{"compound": "ordered HfSi0.5SnGe1.5S8", "space_group": "I-4m2", "method": "ML-r²SCAN", "predicted band gap [eV]": 1.60}
{"compound": "ordered Rb0.5Li1.5FeCl4", "space_group": "R-3", "method": "ML-r2SCAN+U", "remark": "without LO-TO splitting", "highest-frequency Γ mode without LO–TO splitting [cm⁻¹]": 375}
{"compound": "Au2Ge2Tb", "space_group": "I4/mmm", "method": "ML-r²SCAN", "bulk modulus [GPa]": 108}
{"compound": "Li4InPb2F11", "space_group": "P21", "method": "ML-r²SCAN", "hole effective mass m_p* [m₀]": 5.6}
{"compound": "interface of InGaAs (In content 68.75%) with AlAsP (P content 37.5%) grown on InP(001)", "method": "ML-HSE06 + spin-orbit coupling", "remark": "this method failed a lab check", "conduction band lineup (AlAs0.625P0.375 measured from In0.6875Ga0.3125As) [eV]": 0.56}
{"compound": "B2O6PuRb2", "space_group": "R-3", "method": "ML-r2SCAN+U+rVV10", "formation enthalpy [eV atom⁻¹]": -2.77}
{"compound": "GeSiSbSeS glass (atomic ratio Ge:Si:Sb:Se:S = 19:13:14:25:29)", "method": "an ML model of a learned potential", "density ρ [g/cm³]": 3.62}
{"compound": "F5Mn4O3", "space_group": "Imm2", "method": "ML-HSE", "predicted band gap [eV]": 0.99}
{"compound": "amorphous Mg66Ca15B14N5 oxynitride with 39% N", "method": "ML-r2SCAN with HSE06's shift", "remark": "a learned potential made the glass; this method failed a lab check", "predicted Tauc optical gap [eV]": 3.32}
{"compound": "Nb–Hf–Zr–Mg–O–N glass (11.4 at.% Nb, 11.4 at.% Hf, 10.3 at.% Zr, 3.7 at.% Mg, 37.9 at.% O and 25.3 at.% N)", "method": "ML-r²SCAN", "remark": "a learned potential made the glass", "ε(0)": 26.4}
{"compound": "D0a Cu3Al(001)/body-centered cubic W(111) interface", "method": "ML-r2SCAN+rVV10", "remark": "this method failed a lab check", "ideal work of separation [J/m2]": 3.86}
{"compound": "amorphous Si43Sc42Mg15 oxynitride with 16% N", "method": "ML-HSE", "remark": "a learned potential made the glass", "predicted band gap including tail states [eV]": 4.49}
{"compound": "AsInLiPZn", "space_group": "Pmm2", "system": "cobalt on the indium site", "method": "ML-HSE", "remark": "further charges may be stable", "(0/−) level relative to the valence band maximum [eV]": 0.01}
{"compound": "MoNi3O6(10-11) surface", "space_group": "P-3", "system": "from the bulk band edges", "method": "ML-HSE", "VBM depth below vacuum [eV]": 7.35}
{"compound": "MgAl2Si6O16", "space_group": "P1", "method": "ML-r²SCAN", "average electron effective mass [m₀]": 0.55}
{"compound": "interface between Ti3Au and GaN(0001)", "method": "ML-r²SCAN", "interface energy [J/m2]": -0.65}